Neural-network predictions for known or invented materials (not first-principles results).

ML-r2SCAN meta-GGA run on Ge2Ir12MnZn in P42/mmc finished: energy change from FM to the most stable non-FM ordering = -21 meV per magnetic atom